* K3ReO2(PoTa)4 (#11): ML-r2SCAN+SOC linear-in-k valence-band spin-splitting parameter 0.0000 eV Å
* Ba4Mg6Be2Sn3Pt (#166): ML-r2SCAN interband contribution to ε2 at 0.75 eV 14.1
* Ti3NbAs2C2 (#156): ML-r2SCAN elastic tensor component C12 127 GPa
* MnP4O12 (#15): ML-r2SCAN+U density of states effective mass for electrons 9.1 m_e
* ZnSe2O5 (P21/c): ML-r2SCAN+rVV10 cell volume per atom 13.5 Å^3/atom
* NaBa3MoO6 (C2/c): ML-r2SCAN+U E(VB) − E(VB−1) in the spin channel of the valence-band maximum 0.001 eV
* C13H14N2O (#2): ML-r2SCAN net magnetic moment μ 0.000 μB/atom
* ScHf2Co9 intermetallic (#13): ML-r2SCAN ρ × λ (best axis) 14.5 ×10⁻¹⁶ Ω m²
* strontium zirconium platinum boride (SrZrPt8B2) (#191): ML-r2SCAN figure of merit ρ0λ 20.0 ×10⁻¹⁶ Ω m²
* magnesium manganese oxide (MgMn4O9) (#5): ML-r2SCAN αel 22.5 Å³ per formula unit
* PrMnNi4 intermetallic (#216), neutral nickel vacancy (V_Ni): ML-r2SCAN (remark: 4f moments left out) change in net magnetic moment per vacancy -0.490 Bohr magnetons
* Hf4Al4Fe4PtF3 (#1): ML-r2SCAN interband contribution to ε2 at 1.5 eV 19.2
* potassium lithium indium fluoride (KLi2InF6) (#148): ML-r2SCAN+rVV10 shifted to the HSE06 gap n at 589 nm 1.40
* Ca2Pd3AgAl4 intermetallic (#115): ML-r2SCAN interband contribution to ε2 at 5 eV 4.99
* Hf2TiMg intermetallic (#123): ML-r2SCAN lowest plasmon energy 15.5 eV
* CaIn(BO3)F2 (#176), neutral fluorine vacancy (V_F), F-rich: ML-r2SCAN formation energy without structural relaxation 6.0 eV